Estimated by a model fitted to DFT

ZnTe, interstitial Hf (Hf_i) diffusion, charge state +4
functional: estimated r2SCAN meta-GGA
migration barrier: 1.63 eV

Si, Br–vacancy pair moving on the Si sublattice, charge state -1
functional: surrogate HSE06 hybrid DFT
migration barrier: 1.81 eV